Rough figures, taken from calculations and perturbed at random

quartz (silica) (P3221, #154), N–Cu defect pair (N_O–Cu_i) by approximate HSE -> pairing energy (> 0 is attractive) for (N_O-Cu_i)^{•} formed from N_O^{×} + Cu_i^{•} 1.59 eV
silicon (Si), Pt–Si defect pair (Pt_Si–Si_i) by approximate HSE (remark: Pt_Si–Si_i(0) has rearranged away from the named sites) -> pairing energy (> 0 is attractive) for neutral defects 4.02 eV
gallium nitride (GaN), In–P defect pair (InGa–PN) by approximate HSE -> pairing energy (> 0 is attractive) for (In_Ga-P_N)^{•} formed from In_Ga^{×} + P_N^{•} -0.02 eV
monoclinic zirconium dioxide (P21/c, #14), Mg–N defect pair (MgZr–NO) by approximate HSE -> pairing energy (> 0 is attractive) for Fermi energy at mid-gap -1.04 eV
4H-silicon carbide, Be substituting for Si paired with vanadium substituting for Si by approximate HSE -> pairing energy (> 0 is attractive) for (Be_Si-vanadium_Si)^{×} formed from Be_Si′ + vanadium_Si^{•} 0.36 eV
HfZrO4 (Pc), F on O's site next to Y on Zr's site, an ordered alloy by approximate HSE -> pairing energy (> 0 is attractive) for Fermi energy at mid-gap 0.66 eV